ML-r2SCAN+U predicts that Cs$_{3}$NiAuO$_{4}$ [P2$_{1}$/c] has a shear modulus μ of 11 GPa.
ML-DFT (r2SCAN) gives Hf$_{2}$Ti$_{5}$ [R$\bar{3}$m] a shear modulus μ of 49 GPa.
ML-DFT (r2SCAN) predicts that CaZnPd$_{2}$W$_{4}$O$_{16}$ [P$\bar{3}$] has a shear modulus μ of 32 GPa.
ML-DFT (r2SCAN) predicts that BaCu$_{2}$GeSe$_{4}$ [P$\bar{1}$] has a shear modulus μ of 20 GPa.